- Ca₆N₂Te₃ in R3̄c: ML-r²SCAN+rVV10 mean electron effective mass 1.0 m_e
- UAc₃K₃S₈ in R3̄m: ML-r²SCAN+rVV10 mean electron effective mass 6 m_e